Machine-learning estimates for materials that may not exist

At the ML-r2SCAN+rVV10 level, a-Zr0.76B0.14Al0.1OxNy (N/(N+O) = 0.71) (remark: a learned potential made the glass) shows a Young's modulus of 151 GPa. At the ML-r2SCAN+rVV10 level, Sr3BiAs3 (P2_13) shows a mean lattice thermal conductivity with one isotope of each element at 300 K by the Boltzmann equation in r2SCAN of 1.1 W/(m K). At the ML-DFT (r2SCAN) level, HfRh4Pt4 (I4/mmm) shows a shear modulus of 119 GPa. According to an ML model of the study of a defect (r2SCAN, against HSE06's band edges), the H interstitial in GaAl3As4 (R3m) (remark: further charges may be stable) has a defect's formation energy in mid-gap, under the growth that favours it of 2.0 eV. At the ML-hybrid DFT (HSE06) level, Sr2Ca3Mg3C8O24 (P-1) shows an estimated band gap of 7.1 eV. According to ML-r2SCAN+rVV10, a boron arsenide(100) slab (Pa-3) has a surface energy of 1.2 J/m2. According to ML-DFT (r2SCAN), the (103) surface of Fe3Zn2Ru3 (P4/mmm) has a work function of 4.7 eV. According to ML-DFT (r2SCAN), a KPaO2Se(113) slab (P4mm) has an ionization energy of 4.7 eV. According to ML-DFT (r2SCAN), Y7ZrSi8O28 (P1) has an electronic permittivity by r2SCAN of 3.4. According to ML-r2SCAN, quasi-harmonic to first order, BaAl6GaFe3Pt4 (P4/mmm) has a mean linear thermal expansion at 300 K by r2SCAN of 11 10⁻⁶/K. At the ML-r2SCAN+rVV10 level, Cd (0001) on HfC (001) (remark: this method failed a lab check) shows a work of separation of 1.3 J/m². At the ML-DFT (r2SCAN) level, a ZnAl2SnAs4(101) slab (I-42m) shows a surface energy of 0.9 J/m2. At the ML-r2SCAN+rVV10 with HSE06 band edges level, a film of tetragonal WO3 (001) on cubic In2O3 (100) shows a valence offset (film less substrate) of -0.4 eV. According to an ML model of a dielectric-dependent hybrid with spin–orbit coupling, an YAlO3/NaTaO3 heterostructure, strained to LaAlO3 (001) (remark: this method failed a lab check) has an electron barrier from the first layer into the second of -2.8 eV. At the ML-r2SCAN+rVV10 level, a neutral Dy-site vacancy in Dy8SbAs7 (F-43m) (dysprosium-rich environment) shows a defect formation energy of 5.4 eV. At the ML-r2SCAN+rVV10 with HSE06 band edges level, cubic ScS (100)/cubic KZnF3 (100) (remark: this method failed a lab check) shows an electron barrier of 0.5 eV. At the ML-DFT (r2SCAN) level, NiZn3 (Fm-3m) shows a shear modulus of 41 GPa. At the ML-hybrid DFT (HSE06) level, a-As11Se89 (remark: a learned potential made the glass) shows an estimated gap without tail states of 2.2 eV. At the ML-r2SCAN with HSE06's shift level, amorphous As39Ge19Se42 (remark: a learned potential made the glass; this method failed a lab check) shows an estimated Tauc gap of 1.3 eV. According to an ML model of an optimally tuned hybrid with spin-orbit coupling, RbTcO4 (I41/a) has an estimated band gap of 6.6 eV. At the ML-r2SCAN with HSE06's shift level, amorphous Hf74Al15Co11 oxynitride with 47% N (remark: a learned potential made the glass; this method failed a lab check) shows an estimated Tauc gap of 3.3 eV. At the ML model of a dielectric-dependent hybrid with spin–orbit coupling level, a β-AlGa0.75In0.25O3/β-Al1.5In0.25Ga0.25O3 heterostructure, strained to β-Ga2O3 (−201) (remark: this method failed a lab check) shows an electron barrier from the first layer into the second of 0.4 eV. According to ML-r2SCAN+rVV10, cubic GeTe (100) on top of TiSi2 (111) (Fddd) (remark: this method failed a lab check) has a work of separation of 1.1 J/m². At the ML-DFT (r2SCAN) level, MgZn4Se5 (P3m1) shows an energy of formation of -1.0 eV/atom.